Approximate values from a learned model for materials that may not exist.

Al0.375In0.625As/Al0.75In0.25As heterojunction, coherently strained to (001)-oriented InP; ML-HSE06 + spin-orbit coupling (remark: this method failed a lab check); Ec(In0.25Al0.75As) - Ec(In0.625Al0.375As): 0.47 eV